Approximate values: calculated results with some random noise added.

Next is C on O's site next to Ti on Hf's site in monoclinic HfO2 (P21/c), where approximate DFT-r2SCAN puts the lowest obtained energy ΔE_min at 3.84 Å defect spacing and charge -2, measured from the closest-pair configuration at about 0.57 eV.
Based on approximate DFT-r2SCAN, the lowest obtained energy ΔE_min at 4.01 Å defect spacing and charge 0, measured from the closest-pair configuration for a silicon–silicon defect pair (Si_Ge–Si_Ge) in diamond-cubic Ge (No. 227) is estimated at about -0.14 eV.
Result for C on N's site next to C on Si's site in beta-Si3N4 (P63/m), approximate DFT-r2SCAN level, lowest obtained energy ΔE_min at 3.3 Å defect spacing and charge -1, measured from the closest-pair configuration: about 0.94 eV.
Here the lowest obtained energy ΔE_min at 4.18 Å defect spacing and charge -1, measured from the closest-pair configuration for a nitrogen–silicon defect pair (N_O–Si_Hf) in hafnium oxide HfO2 (No. 29) is given by approximate DFT-r2SCAN as about 0.38 eV.
Next is a nitrogen–vacancy defect pair (N_O–V_O) in monoclinic HfO2 (No. 14), where approximate DFT-r2SCAN puts the lowest obtained energy ΔE_min at 3.56 Å defect spacing and charge +1, measured from the closest-pair configuration at 0.7 eV.
The table lists the approximate DFT-r2SCAN lowest obtained energy ΔE_min at 5.92 Å defect spacing and charge -2, measured from the closest-pair configuration for a tin–vacancy defect pair (Sn_In–V_In) in CuAu-I ordered In0.5Ga0.5As (an ordered alloy) (remark: Sn_In–v_In can rearrange into a lower defect) as 0.1 eV.
If you need the lowest obtained energy ΔE_min at 4.26 Å defect spacing and charge +1, measured from the closest-pair configuration for a nitrogen–vacancy defect pair (N_O–V_O) in monoclinic HfO2 (No. 14), approximate DFT-r2SCAN gives 0.06 eV.
For Zr on Hf's site next to a vacancy of O in monoclinic HfO2 (P21/c), the lowest obtained energy ΔE_min at 4.77 Å defect spacing and charge +2, measured from the closest-pair configuration at the approximate DFT-r2SCAN level of theory is -0.09 eV.
